Estimates for ideal, clean interfaces

According to surrogate r2SCAN+rVV10, a film of Fm-3m Pt(100) on R-3m RbYS2(10-14) (remark: this method failed a lab check: work of separation) has a W_sep of 1.46 J/m2.